Estimates for ideal, clean interfaces

compound	functional	remark	result
Sr(111) deposited on LaGaO3(120)	estimated r2SCAN+rVV10	this method failed a lab check: a work of adhesion's change between two substrates	work of separation (WoS) 1.49 J/m²
CaAg(010)/Ti2InN(0001) junction	estimated r2SCAN+rVV10	-	work of interfacial separation 2.13 J/m²
Pd(100)/Sr2Sn(001) junction	estimated r2SCAN+rVV10	this method failed a lab check: work of separation	work of interfacial separation 2.78 J/m²
LiZn(111)/Co2AlSi2(01-11) junction	estimated r2SCAN+rVV10	-	work of interfacial separation 1.92 J/m²
MoB2(01-12)/ZnTe(110) junction	estimated r2SCAN+rVV10	this method failed a lab check: work of separation	work of interfacial separation 1.2 J/m²
Ni3Sn4(100)/CeO2(110) junction	estimated r2SCAN+rVV10	this method failed a lab check: work of separation	work of interfacial separation 1.6 J/m²
Fm-3m ScS(100) on Cmcm InI(010)	estimated r2SCAN+rVV10	this method failed a lab check: work of separation	work of interfacial separation 0.5 J/m²
Ti(10-10)/RbTbS2(10-14) junction	estimated r2SCAN+rVV10	this method failed a lab check: work of separation	work of interfacial separation 1.76 J/m²
Fe4N(111)/CaI2(0001) junction	estimated r2SCAN+rVV10	this method failed a lab check: work of separation	work of interfacial separation 0.11 J/m²
SrPd5(10-10)/SrTa2O6(100) junction	estimated r2SCAN+rVV10	this method failed a lab check: work of separation	work of interfacial separation 1.24 J/m²
Cu(111) on Sn-ended SrSnO3(010) (orthorhombic perovskite structure)	estimated r2SCAN+rVV10	this method failed a lab check: a work of adhesion's change between two substrates	work of separation (WoS) 1.59 J/m²
Pd(100)/Ni3S2(10-11) junction	estimated r2SCAN+rVV10	-	work of interfacial separation 2.82 J/m²